compound	space group	system	functional	remark	result
MgMoO4	C2/m	Nb on Mg's site	ML-DFT-HSE06	further charges may be stable	(+1/0) defect level above the top of the valence band 4.07 eV
β-AlGaO₃/β-Al₀.₂₅In₀.₂₅Ga₁.₅O₃ heterojunction on β-In₀.₅Ga₁.₅O₃(001)	-	-	an ML model of a dielectric-dependent hybrid with spin–orbit coupling	this method failed a lab check	conduction band offset of β-Al₀.₂₅In₀.₂₅Ga₁.₅O₃ with respect to β-AlGaO₃ -0.76 eV
LiCu₂Si₆SbS₁₉	Cc, #9	-	ML-DFT-r2SCAN	-	ε∞ (r2SCAN) 5.50
a-La₀.₆₅Al₀.₂₉Hf₀.₀₆OxNy (N/(N+O) = 0.32)	-	-	ML-r2SCAN with HSE06's shift	a learned potential made the glass; this method failed a lab check	estimated Tauc-plot optical bandgap 3.36 eV